Formula	Theory	Potential step due to the interface dipole [eV]
Cmcm Nb2B3(010) on Pca21 HfO2(100)	ML-r2SCAN+rVV10	-0.40
GeSe (001) [Pnma]/Si (110) [Fd-3m]	ML-r2SCAN+rVV10	-0.64
Fd-3m ZnGa2O4(100) on Fm-3m CsH(110)	ML-r2SCAN+rVV10	3.12
LaSe (100) [Fm-3m]/GeTe (100) [Fm-3m]	ML-r2SCAN+rVV10	-1.74